Formula & Symmetry & Case & Theory & Result \\
\hline
HoFe5B2 & R-3m & (10-11) surface & an ML model of the study of adsorption in HSE06 (starting from r2SCAN's structures) & adsorption energy of O by HSE06 -1.77 eV \\
FeSi$_2$P$_4$(001) surface & No. 2 & - & ML-r²SCAN & adsorption energy of O by r2SCAN -0.55 eV \\
SmPd2Pb & Pmma & (100) surface & ML-r²SCAN & adsorption energy of NH3 by r2SCAN -0.91 eV \\
Mo$_4$N$_3$(010) surface & No. 44 & - & an ML model of the study of adsorption in HSE06+D4 (starting from r2SCAN's structures) & adsorption energy of S by HSE06+D4 -2.56 eV \\
Ga$_2$MoO$_6$(112) surface & No. 14 & - & an ML model of the study of adsorption in HSE06 (starting from r2SCAN's structures) & adsorption energy of CO by HSE06 -0.54 eV \\
Be$_7$Al$_2$CdSi$_2$N$_{10}$(110) surface & No. 31 & - & an ML model of the study of adsorption in HSE06+D4 (starting from r2SCAN's structures) & adsorption energy of F by HSE06+D4 -0.60 eV \\
La$_3$Ni(001) surface & No. 62 & - & an ML model of the study of adsorption in HSE06 (starting from r2SCAN's structures) & adsorption energy of CO by HSE06 -2.63 eV \\
HfZrBiP(10$\bar{1}$0) surface & No. 186 & - & ML-RPBE & adsorption energy of C by RPBE 2.40 eV \\
FeIr$_2$B(110) surface & No. 62 & - & ML-r²SCAN & adsorption energy of O by r2SCAN -0.56 eV \\
SrZnHg$_4$O$_6$(001) surface & No. 25 & - & ML-r²SCAN & adsorption energy of O by r2SCAN 3.46 eV \\
Mn$_3$GeCd(010) surface & No. 11 & - & ML-r²SCAN & adsorption energy of N by r2SCAN -0.94 eV \\
La3Ce6Si16Ni4Ag & I4mm & (110) surface & ML-r²SCAN & adsorption energy of S by r2SCAN -2.60 eV \\
C$_{10}$H$_8$MnO$_6$(22$\bar{1}$) surface & No. 15 & - & ML-RPBE & adsorption energy of OH by RPBE 0.42 eV \\
CoIn2 & I4/mmm & (001) surface & ML-r²SCAN & adsorption energy of O by r2SCAN 0.38 eV \\
SbP$_2$O$_7$(001) surface & No. 4 & - & ML-r²SCAN & adsorption energy of H by r2SCAN -0.73 eV \\
Bi4InSe7 & C2/m & (101) surface & an ML model of the study of adsorption in HSE06 (starting from r2SCAN's structures) & adsorption energy of H by HSE06 0.09 eV \\
LaScC$_2$(01$\bar{1}$2) surface & No. 166 & - & an ML model of the study of adsorption in HSE06+D4 (starting from r2SCAN's structures) & adsorption energy of H by HSE06+D4 -0.99 eV \\
Zn$_2$Al$_3$(001) surface & No. 139 & - & ML-RPBE & adsorption energy of H by RPBE 0.39 eV \\
Zr$_2$Zn$_3$Al(10$\bar{1}$2) surface & No. 194 & - & an ML model of the study of adsorption in HSE06 (starting from r2SCAN's structures) & adsorption energy of H by HSE06 -0.79 eV \\
LuIrPd & Pnma & (101) surface & ML-RPBE & adsorption energy of S by RPBE -2.26 eV \\
Ca$_3$Mg$_4$Ge$_4$(121) surface & No. 71 & - & ML-RPBE & adsorption energy of OH by RPBE -1.65 eV \\
CrRh$_6$Pd(100) surface & No. 123 & - & an ML model of the study of adsorption in HSE06+D4 (starting from r2SCAN's structures) & adsorption energy of H by HSE06+D4 -0.90 eV \\
rock-salt titanium(II) oxide(100) surface & - & - & ML-RPBE & adsorption energy of N by RPBE -1.21 eV \\
Bi$_4$HgSe$_7$(20$\bar{3}$) surface & No. 12 & - & an ML model of the study of adsorption in HSE06 (starting from r2SCAN's structures) & adsorption energy of F by HSE06 0.69 eV \\
Ta10C7 & C2/m & (151) surface & ML-BEEF-vdW, on RPBE's structures & adsorption energy of CO by BEEF-vdW -2.99 eV \\
Na$_3$YSi$_6$O$_{15}$(203) surface & No. 12 & - & ML-RPBE & adsorption energy of CH3 by RPBE 1.17 eV \\
Y$_2$InSe(10$\bar{1}$3) surface & No. 194 & - & ML-r²SCAN & adsorption energy of H2O by r2SCAN -1.06 eV \\
Co2Zn & I4/mmm & (001) surface & ML-BEEF-vdW, on RPBE's structures & adsorption energy of H by BEEF-vdW -0.07 eV \\
CaRh$_2$P$_2$(0001) surface & No. 164 & - & ML-r²SCAN & adsorption energy of F by r2SCAN -1.26 eV \\
YNb$_4$N$_6$(10$\bar{1}$) surface & No. 12 & - & an ML model of the study of adsorption in HSE06+D4 (starting from r2SCAN's structures) & adsorption energy of H by HSE06+D4 -0.25 eV \\
ZnCo4Ge7C & Pm-3m & (221) surface & ML-RPBE & adsorption energy of O by RPBE 0.19 eV \\
Er$_2$TeSe(01$\bar{1}$2) surface & No. 160 & - & ML-RPBE & adsorption energy of CO by RPBE -1.47 eV \\